Estimated by a model fitted to DFT

[ML-r2SCAN+rVV10] hexagonal YSF(0001) covered by tetragonal SnF4(001): ideal work of separation (W_sep) = 0.36 J m⁻²
[ML-r2SCAN+rVV10] Im-3m V(110) on Fd-3m NdMg2(100): ideal work of separation (W_sep) = 2.78 J m⁻²